Surrogate-model predictions

[estimated HSE] h-BN (P63/mmc), Cl on N's site next to interstitial H (remark: shallow levels aren't counted): trap level Et − Ev (+/3+) = 0.27 eV
[ML-predicted HSE] beta-silicon nitride (P63/m, No. 176), Te-O pair (Te_{N}–O_{N}): complex binding energy (O_{N}′ + Te_{N}• -> (O_{N}-Te_{N})×, energy released on pairing) = 1.49 eV
[ML-estimated HSE] wurtzite gallium(III) nitride (P63mc, No. 186), Y-Li pair (Y_{Ga}–Li_{Ga}): complex binding energy (neutral defects, energy released on pairing) = 0.35 eV
[ML-predicted HSE] diamond cubic silicon, Te-Ag pair (Te_{Si}–Ag_{Si}) (remark: shallow levels aren't counted): trap level Et − Ev (+/2+) = 0.03 eV
[estimated HSE] C-type yttria, vacancy-Li pair (Vac_{O}–Li_{Y}): complex binding energy (neutral defects, energy released on pairing) = 6.93 eV
[ML-estimated r²SCAN] GaP (F-43m), Cd migration by the interstitial mechanism, zinc-blende, charge 0: migration barrier = 0.81 eV
[ML-predicted HSE] wurtzite zinc(II) oxide, vacancy-C pair (Vac_{Zn}–C_{O}): complex binding energy (n-type limit, EF = Ec, energy released on pairing) = -0.1 eV
[estimated HSE] gallium antimonide-I, N-Zn pair (N_{i}–Zn_{Ga}): complex binding energy (Zn_{Ga}′ + N_{i}• -> (Zn_{Ga}-N_{i})×, energy released on pairing) = 0.46 eV
[ML-HSE] ZnTe (F-43m), Al on Zn's site next to interstitial O: complex binding energy (n-type limit, EF = Ec, energy released on pairing) = 0.28 eV
[ML-r²SCAN] ordered ferroelectric Hf0.5Zr0.5O2, diffusion of interstitial Ta, charge state 0: migration barrier = 2 eV
[estimated HSE] α-aluminum oxide, vacancy-Mn pair (Vac_{O}–Mn_{Al}): complex binding energy (neutral defects, energy released on pairing) = 2.15 eV
[ML-HSE] monoclinic HfO2 (P21/c), In on Hf's site next to Y on Hf's site: complex binding energy (In_{Hf}• + Y_{Hf}× -> (In_{Hf}-Y_{Hf})•, energy released on pairing) = 0.99 eV
[ML-estimated HSE] CaF2 (Fm-3m), Hf on Ca's site next to interstitial Li: complex binding energy (n-type limit, EF = Ec, energy released on pairing) = 0.41 eV
[ML-estimated r²SCAN] diamond-cubic germanium, diffusion of interstitial Ta, charge state +1: migration barrier = 1.57 eV
[ML-r²SCAN] fcc iridium, diffusion of interstitial F: migration barrier = 1.48 eV
[ML-estimated HSE] zinc blende gallium(III) arsenide, N-C pair (N_{i}–C_{As}) (remark: shallow levels aren't counted): trap level Et − Ev (2-/-) = 1.18 eV
[ML-estimated HSE] Si2N2O (Cmc21), Cu migration by the interstitial mechanism, orthorhombic, charge +2: migration barrier = 0.38 eV
[estimated HSE] beta-Ga2O3 (C2/m), Sn on Ga's site next to interstitial Li: complex binding energy (Sn_{Ga}• + Li_{i}• -> (Sn_{Ga}-Li_{i})••, energy released on pairing) = -0.39 eV
[estimated HSE] low quartz (silicon dioxide), C-Be pair (C_{O}–Be_{Si}): complex binding energy (neutral defects, energy released on pairing) = 5.38 eV
[ML-estimated r²SCAN] diamond-cubic carbon, vacancy-mediated vanadium diffusion on the C sublattice, charge state -1: migration barrier = 7.42 eV
[ML-HSE] CuAu-I ordered InGaAs2 (P-4m2), C on Ga's site next to Si on Ga's site, an ordered alloy: complex binding energy (C_{Ga}• + Si_{Ga}• -> (C_{Ga}-Si_{Ga})••, energy released on pairing) = -0.24 eV
[ML-predicted r²SCAN] fluorite-type cobalt disilicide, diffusion of the Mg_{Si}-Vac_{Si} complex: migration barrier = 1.97 eV
[surrogate HSE] wurtzite aluminum nitride, C-vacancy pair (C_{i}–Vac_{Al}) (remark: shallow levels aren't counted): trap level Et − Ev (3-/2-) = 4.52 eV
[ML-estimated HSE] rutile stannic oxide, diffusion of interstitial Si, charge state +2: migration barrier = 1.18 eV
[surrogate HSE] 2H-tungsten diselenide, C-Ag pair (C_{Se}–Ag_{W}): complex binding energy (Ag_{W}• + C_{Se}× -> (Ag_{W}-C_{Se})•, energy released on pairing) = 0.78 eV
[ML-HSE] zinc blende Si0.5Ge0.5 (F-43m, No. 216), Si-Al pair (Si_{i}–Al_{Si}), an ordered alloy: complex binding energy (neutral defects, energy released on pairing) = 1.16 eV
[surrogate HSE] 3C-silicon carbide (F-43m, No. 216), K-Be pair (K_{i}–Be_{C}): complex binding energy (Be_{C}× + K_{i}• -> (Be_{C}-K_{i})•, energy released on pairing) = 0.87 eV
[ML-predicted HSE] IGZO (P2/m, No. 10), Li-Fe pair (Li_{Ga}–Fe_{In}), an ordered alloy (remark: shallow levels aren't counted): trap level Et − Ev (0/+) = 0.39 eV
[ML-HSE] alpha-stannous oxide (P4/nmm, No. 129), Mo-Cu pair (Mo_{Sn}–Cu_{Sn}): complex binding energy (neutral defects, energy released on pairing) = 0.75 eV
[estimated r²SCAN] rock salt tantalum monocarbide, diffusion of the Ag_{Ta}-Vac_{Ta} complex: migration barrier = 4.36 eV
[ML-r²SCAN] Sc2O3 (Ia-3), Se migration by the vacancy mechanism, bixbyite, on O's site, paired with a vacancy of O, charge 0: migration barrier = 3.13 eV
[ML-HSE] zirconium orthosilicate (I41/amd, No. 141), Ni-C pair (Ni_{i}–C_{i}) (remark: shallow levels aren't counted): trap level Et − Ev (2+/4+) = 2.18 eV